# Neural-network predictions for materials that may not exist (not calculations)

GdZn3GaSe3O12 (P4/nmm) | ML-r2SCANh | static k value: 10